Estimated by a model fitted to DFT

| formula | theory | work of separation per unit area [J/m^2] |
|---|---|---|
| ScTe(10-11) (P63/mmc) on a Na(110) (Im-3m) substrate | surrogate r2SCAN+rVV10 | 0.69 |
| CuCl(111)A (F-43m) on a Li3P(0001) (P63/mmc) substrate | surrogate r2SCAN+rVV10 | 0.92 |
| BaGeF6(01-12) (R-3m) on an AlAs(110) (F-43m) substrate | surrogate r2SCAN+rVV10 | 0.47 |
| Si(100) (Fd-3m) on a Na2HgO2(001) (I4/mmm) substrate | surrogate r2SCAN+rVV10 | 0.32 |